Rough figures, taken from calculations and perturbed at random.

The approximate HSE06 data give the migration barrier (in all three dimensions) for Ni_i migration in TiO2 (I4_1/amd, anatase, q = +2, unpaired electrons: 2) as 0.72 eV.
What does approximate r2SCAN give for the binding energy (positive if they attract) (B_Ge(-1) + Si_Ge(0) → B_Ge–Si_Ge(-1)) of the silicon–boron complex (Si_Ge–B_Ge) in diamond-cubic Ge (Fd-3m)? about 0.22 eV.
Within the approximate r2SCAN approximation, the upper bound on the migration barrier (within the (0 1 0) plane) for Hf_i migration in ZrO2 (P2_1/c, monoclinic, q = +4) takes the value 2.64 eV.
Our approximate HSE06 estimate of the partition energy (inside Ge less inside Si) for Sn incorporated on Ge or Si sites at the boundary between the Ge layer and the underlying Si(111) (incorporated dose: 1.95x10^14 at/cm2) is about 0.10 eV.
The table lists the approximate r2SCAN migration barrier (in all three dimensions) for vacancy-mediated silver diffusion on the zirconium sublattice in ZrN (Fm-3m, rock-salt) as about 3.7 eV.
With the approximate r2SCAN functional, the segregation energy (from the interior of In0.25Ga0.75N) for Ga- or In-site Sn at the In0.25Ga0.75N-on-GaN(0001) interface (incorporated dose: 0.95x10^14 at/cm2) works out to about -0.10 eV.
Here the shift of the electron barrier for substitutional As on Si site 1 of plane 3, with 4 Si nearest neighbors, in sample 2 of an amorphous Ti0.33Si0.67 contact to Si is given by approximate r²SCAN (VASP, relaxed, k points: 4) as -0.61 eV.
At the approximate r2SCAN level, the lowest energy found relative to the nearest pair (charge -2, 4.55 Å apart) for the yttrium–nitrogen complex (Y_Zr–N_O) in zircon-type ZrSiO4 is -0.07 eV.
The electron barrier for the IrSi/Si (001) contact, with Ba segregation (remark: this method failed its lab check), according to approximate r²SCAN with HSE06 band edges, is about 0.3 eV.
Q: What is the approximate HSE06 energy relative to the main interface site (as an interstitial, in the interface) for the Si0.5Ge0.5/Ge(001) heterojunction with Cu incorporated interstitially at the interface (incorporated dose: 1.55x10^14 at/cm2) (remark: another sort of site lies lower; the alloy is an ordered stand-in)? A: -0.03 eV.
Our approximate HSE06 estimate of the segregation energy (from the interior of AlN) for P incorporated on the N sublattice at the AlN-on-GaN(0001) interface (incorporated dose: 2.85x10^14 at/cm2) is about -1.4 eV.
Here the valence offset (film less substrate) for InGaP2 (112) [zincblende (110)] on a MgAl2O4 (110) substrate is given by approximate r²SCAN+rVV10 with HSE06 band edges as about 3.61 eV.
